{"compound": "La-Cu-Zn-Al compound LaCu2ZnAl", "space_group": "I-4m2, #119", "method": "ML-r2SCAN", "interband imaginary permittivity ε″ at 1.25 eV": 23.5}